Estimates for ideal, clean interfaces

Im3̄m iron(110) grown on Fm3̄m rubidium hexachlorotellurate (110); ML-estimated r²SCAN+rVV10 (remark: this method failed a lab check: work of separation); work of separation W_sep 1.5 J m-2
Pnma lead bromide (001) grown on R3̄ In₆WO₁₂(112̄0); ML-estimated r²SCAN+rVV10; work of separation W_sep 0.7 J m-2
Pm3̄m NbIr₃(111) grown on Pm3̄m HfIr₃(100); ML-estimated r²SCAN+rVV10; work of separation W_sep 5.6 J m-2
Fd3̄m HfW₂(110) grown on Pm3̄m strontium titanate (110); ML-estimated r²SCAN+rVV10 (remark: this method failed a lab check: work of separation); work of separation W_sep 2.7 J m-2
Im-3m W(110) on Fm-3m LaBi(100); ML-estimated r²SCAN+rVV10; work of separation W_sep 2.2 J m-2
Pnnm Pd₂B(101) grown on I4/mcm tribarium silicate (110); ML-estimated r²SCAN+rVV10 (remark: this method failed a lab check: work of separation); work of separation W_sep 1.3 J m-2
Pnma Ni2Si(001) on P42/mnm SnO2(101); ML-estimated r²SCAN+rVV10 (remark: this method failed a lab check: work of separation); work of separation W_sep 2.4 J m-2
interface between calcium(111) and tin monoxide (001); ML-estimated r²SCAN+rVV10 (remark: this method failed a lab check: a work of adhesion's change between two substrates); work of separation W_sep 0.6 J m-2
P63/mmc Cr2AlC(0001) on Pnma Co2Si(100); ML-estimated r²SCAN+rVV10; work of separation W_sep 5.2 J m-2
interface between CuZn(110) and divanadium carbide (111); ML-estimated r²SCAN+rVV10 (remark: this method has passed no lab check, and failed one on pairs that react); work of separation W_sep 3.1 J m-2
Pm-3m HoMg(110) on P63/mmc Sc2O2S(0001); ML-estimated r²SCAN+rVV10 (remark: this method failed a lab check: work of separation); work of separation W_sep 1.4 J m-2
P6₃/mmc rhenium(0001) grown on I4/mmm indium(101); ML-estimated r²SCAN+rVV10; work of separation W_sep 2.9 J m-2